Estimated by a model fitted to DFT

Task: estimate the ML-r²SCAN+rVV10 result for C15 LuIr2(110) with a D022 NbGa3(112) overlayer.
Answer: ideal work of separation 3.74 J m-2

Q: What does ML-r²SCAN+rVV10 give for defect chalcopyrite ZnAl2Te4(100) with a bcc Nb(110) overlayer (remark: this method failed a lab check: work of separation)?
A: The ideal work of separation is 1.68 J m-2.

Task: estimate the ML-r²SCAN+rVV10 result for trigonal TiSe2(0001) with an A15 Nb3Te(111) overlayer.
Answer: ideal work of separation 2.01 J m-2

Task: estimate the ML-r²SCAN+rVV10 result for cubic ZrIr3(111) with a cubic YMg(110) overlayer.
Answer: ideal work of separation 3.51 J m-2

Q: What does ML-r²SCAN+rVV10 give for C2/m Al2O3(100) on Pm-3m RbGeI3(110)?
A: The ideal work of separation is 0.21 J m-2.

Q: What does ML-r²SCAN+rVV10 give for chalcopyrite CuInTe2(110) with a bcc V(110) overlayer (remark: this method failed a lab check: work of separation)?
A: The ideal work of separation is 2.23 J m-2.

Task: estimate the ML-r²SCAN+rVV10 result for Cmcm HfGe2(010) on Pnnm RuP2(101) (remark: this method failed a lab check: work of separation).
Answer: ideal work of separation 3.13 J m-2

Q: What does ML-r²SCAN+rVV10 give for orthorhombic W2C(101) with a tetragonal Co2B(110) overlayer?
A: The ideal work of separation is 5.12 J m-2.

Q: What does ML-r²SCAN+rVV10 give for Pm-3n Cr3Si(110) on Fm-3m BaF2(110) (remark: this method failed a lab check: work of separation)?
A: The ideal work of separation is 1.23 J m-2.

Task: estimate the ML-r²SCAN+rVV10 result for P4/nmm TmOI(001) on Fm-3m PbS(100).
Answer: ideal work of separation 0.3 J m-2

Task: estimate the ML-r²SCAN+rVV10 result for rhombohedral Sb2Te3(0001) with a palmierite-type Ba3P2O8(0001) overlayer.
Answer: ideal work of separation 0.25 J m-2

Task: estimate the ML-r²SCAN+rVV10 result for tetragonal ZnSnP2(110) with a cubic Li3Sb(110) overlayer.
Answer: ideal work of separation 1.18 J m-2

Task: estimate the ML-r²SCAN+rVV10 result for C40 NbGe2(0001) with an orthorhombic TaNi3(001) overlayer.
Answer: ideal work of separation 4.51 J m-2

Task: estimate the ML-r²SCAN+rVV10 result for monoclinic HfSe3(001) with a rhombohedral Ga2O3(01-12) overlayer.
Answer: ideal work of separation 0.39 J m-2

Q: What does ML-r²SCAN+rVV10 give for orthorhombic LaGaO3(110) with a rhombohedral Bi2GeTe4(0001) overlayer?
A: The ideal work of separation is 0.26 J m-2.

Q: What does ML-r²SCAN+rVV10 give for P42/ncm AuI(001) on Fm-3m MgO(100)?
A: The ideal work of separation is 0.3 J m-2.

Task: estimate the ML-r²SCAN+rVV10 result for Fm-3m ErAs(100) on Fm-3m LaSb(100).
Answer: ideal work of separation 0.88 J m-2

Task: estimate the ML-r²SCAN+rVV10 result for Fm-3m Co(110) on F-43m CdTe(110) (remark: this method failed a lab check: work of separation).
Answer: ideal work of separation 1.48 J m-2

Task: estimate the ML-r²SCAN+rVV10 result for bcc Na(110) with a tetragonal Zr2Si(101) overlayer.
Answer: ideal work of separation 1.07 J m-2

Q: What does ML-r²SCAN+rVV10 give for cubic Fe4N(111) with a CsCl-type ThTe(110) overlayer?
A: The ideal work of separation is 2.71 J m-2.

Task: estimate the ML-r²SCAN+rVV10 result for cubic Nb3Sn(100) with a monoclinic Pd7Se2(001) overlayer.
Answer: ideal work of separation 4.38 J m-2

Task: estimate the ML-r²SCAN+rVV10 result for tetragonal Sr2ZnN2(110) with a tetragonal Zr2Si(101) overlayer (remark: this method failed a lab check: work of separation).
Answer: ideal work of separation 1.81 J m-2

Task: estimate the ML-r²SCAN+rVV10 result for the Pd(001)/HfN(001) (rock salt type) interface (remark: this method has passed no lab check, and failed one on pairs that react).
Answer: ideal work of separation 4.04 J m-2

Task: estimate the ML-r²SCAN+rVV10 result for B20 PdGa(110) with a hexagonal Pt2Si3(0001) overlayer.
Answer: ideal work of separation 2.45 J m-2

Q: What does ML-r²SCAN+rVV10 give for I41/amd YVO4(100) on R-3m Bi2Se3(0001)?
A: The ideal work of separation is 0.28 J m-2.

Task: estimate the ML-r²SCAN+rVV10 result for orthorhombic BaCO3(101) with an orthorhombic SrBi2Ta2O9(100) overlayer.
Answer: ideal work of separation 0.87 J m-2

Task: estimate the ML-r²SCAN+rVV10 result for cubic HfRu(100) with an orthorhombic Co2Si(001) overlayer.
Answer: ideal work of separation 4.78 J m-2

Task: estimate the ML-r²SCAN+rVV10 result for trigonal HfS2(0001) with a hexagonal InN(0001)B overlayer.
Answer: ideal work of separation 0.36 J m-2

Q: What does ML-r²SCAN+rVV10 give for marcasite-type OsSb2(110) with a cubic SiGe(110) overlayer?
A: The ideal work of separation is 1.59 J m-2.

Task: estimate the ML-r²SCAN+rVV10 result for Pd(111) on YOF(0001) (rhombohedral oxyfluoride structure) (remark: this method failed a lab check: a work of adhesion's change between two substrates).
Answer: ideal work of separation 0.62 J m-2

Task: estimate the ML-r²SCAN+rVV10 result for tetragonal Ba2ZrO4(001) with a CsCl-type LiTl(111) overlayer (remark: this method failed a lab check: work of separation).
Answer: ideal work of separation 1.14 J m-2

Task: estimate the ML-r²SCAN+rVV10 result for P6/mmm ZrB2(0001) on Pm-3m TlCl(100) (remark: this method failed a lab check: work of separation).
Answer: ideal work of separation 0.57 J m-2